Surrogate-model predictions

Pm-3m Ni3Si(111) on R-3c CaCO3(0001)
functional: surrogate r2SCAN+rVV10
remark: this method failed a lab check: work of separation
work of separation: 0.8 J/m²

Pm-3m TiIr3(100) on P6/mmm CoSn(10-10)
functional: surrogate r2SCAN+rVV10
work of separation: 4.4 J/m²

P21/m TaS3(10-2) on Immm Li2PdO2(011)
functional: surrogate r2SCAN+rVV10
remark: this method failed a lab check: work of separation
work of separation: 0.3 J/m²

AlF3(11−20) covered by Pb(001)
functional: surrogate r2SCAN+rVV10
remark: this method failed a lab check: a work of adhesion's change between two substrates
work of separation: 0.3 J/m²

Fm-3m Ca(110) on I-42d MgGeP2(001)
functional: surrogate r2SCAN+rVV10
remark: this method failed a lab check: work of separation
work of separation: 2.9 J/m²

P63/mmc Cd(10-10) on top of P6/mmm FeSn(0001)
functional: surrogate r2SCAN+rVV10
work of separation: 1.9 J/m²

Fm-3m NaF(100) on top of Pnma BaCO3(001)
functional: surrogate r2SCAN+rVV10
work of separation: 0.4 J/m²

Fm-3m AgCl(110) on top of R-3m Ba3As2O8(01-12)
functional: surrogate r2SCAN+rVV10
work of separation: 1 J/m²

P63/mmc V2AlC(0001) on top of Pm-3m NdZn(100)
functional: surrogate r2SCAN+rVV10
work of separation: 3.5 J/m²

Pt(111) on NaTaO3(010) (orthorhombic perovskite structure)
functional: surrogate r2SCAN+rVV10
remark: this method failed a lab check: a work of adhesion's change between two substrates
work of separation: 0.9 J/m²

tetragonal zirconia-structured HfO2(101) covered by La(001)
functional: surrogate r2SCAN+rVV10
remark: this method failed a lab check: a work of adhesion's change between two substrates
work of separation: 1.4 J/m²

baddeleyite-structured HfO2(−111) covered by La(111)
functional: surrogate r2SCAN+rVV10
remark: this method failed a lab check: a work of adhesion's change between two substrates
work of separation: 1.6 J/m²